## calcium manganese beryllium phosphide CaMnBeP₂ (P2₁/m, #11), P on the Ca site, at the chemical potential limit most favorable to the defect
ML-r²SCAN with HSE06 band edges results
remark: further charges may be stable
formation energy with Fermi level in mid gap: 2.36 eV

## Ba₃Sr/HfO₂
ML-DFT-r2SCAN results
remark: a learned potential made the glass; this method failed a lab check
effective work function: 3.25 eV

## Hf₁₅Sc₃Au₂ intermetallic (Pmm2, #25), (010) slab
ML-DFT-r2SCAN results
surface energy: 1.89 J/m2

## lithium plutonium bromide LiPuBr₅ (C2/c, #15)
ML-r²SCAN+rVV10 results
formation energy: -1.61 eV/atom